ML-r2SCAN meta-GGA predicts that Sc10Ga3Sb3 (space group Pmm2) has a visible transmittance T_vis at a film thickness of 10 nm of 32.1 %.
ML-r2SCAN+rVV10 gives BaGeBi7Pt4 (space group P4/nmm) a visible transmittance T_vis at a film thickness of 10 nm of 19.1 %.
ML-r2SCAN meta-GGA gives Hf4NiRh (space group I422) a visible transmittance T_vis at a film thickness of 10 nm of 23.5 %.
ML-r2SCAN meta-GGA predicts that Ir5Sb (space group Cmcm) has a visible transmittance T_vis at a film thickness of 10 nm of 11.1 %.
ML-r2SCAN meta-GGA predicts that La2PtCu2 (space group C2/m) has a visible transmittance T_vis at a film thickness of 10 nm of 37.8 %.
ML-r2SCAN meta-GGA predicts that SrMg6Ag4 (space group P-6m2) has a visible transmittance T_vis at a film thickness of 10 nm of 40.0 %.
ML-r2SCAN meta-GGA predicts that Mg3Zr4Si2 (space group Amm2) has a visible transmittance T_vis at a film thickness of 10 nm of 23.6 %.
ML-r2SCAN meta-GGA gives MoPd3Zn2 (space group P4/mmm) a visible transmittance T_vis at a film thickness of 10 nm of 20.6 %.
ML-r2SCAN meta-GGA predicts that CaMgGe2Ga2 (space group P-3m1) has a visible transmittance T_vis at a film thickness of 10 nm of 16.4 %.
ML-r2SCAN meta-GGA gives Mn2Ni3Ga (space group P6_3/mmc) a visible transmittance T_vis at a film thickness of 10 nm of 23.5 %.
ML-r2SCAN meta-GGA gives Y5IrPd4 (space group C2/m) a visible transmittance T_vis at a film thickness of 10 nm of 37.3 %.
ML-r2SCAN+rVV10 predicts that Ta6Se5 (space group C2/m) has a visible transmittance T_vis at a film thickness of 10 nm of 27.6 %.